Surrogate-model predictions for real and hypothetical materials

ML-r2SCAN+rVV10, without spin-orbit coupling, over all directions run on Sn2TeSe5 (space group P1) finished: electron band mass = 0.48 m₀
ML-r²SCAN run on Li3ZnYSe4 (space group P-43m) finished: electron band mass = 0.40 m₀
ML-r2SCAN+rVV10 run on Sb₆H₈ClCuN₂ (space group C2/c, monoclinic) finished: electron band mass = 0.47 m₀
ML-r2SCAN+rVV10 run on Rb2CdMgSb2 (space group P-4m2) finished: electron band mass = 0.139 m₀